Machine-learning estimates for possibly hypothetical materials (not calculations)

BaCu2O2 in C2/c / ML-r2SCAN+U+rVV10 / estimated least direct gap: 1.79 eV
monoclinic LiYMgF6 in P2_1, monoclinic / ML-HSE06 / estimated least direct gap: 9.52 eV